Estimates for ideal, clean interfaces

Within ML-predicted r2SCAN+rVV10, an Y2C3(110)/Co2MnSn(110) stack is found to have a work of interfacial separation of 2.5 J/m^2.
Within ML-predicted r2SCAN+rVV10, a NiB(111)/Ag2BaGeS4(110) stack (remark: this method failed a lab check: work of separation) is found to have a work of interfacial separation of 1 J/m^2.
an Y4C5(110)/WC(10-11) stack was studied in ML-predicted r2SCAN+rVV10, where its work of interfacial separation equals 3.1 J/m^2.
a NaErS2(10-14)/KCl(100) stack was studied in ML-predicted r2SCAN+rVV10, where its work of interfacial separation equals 0.3 J/m^2.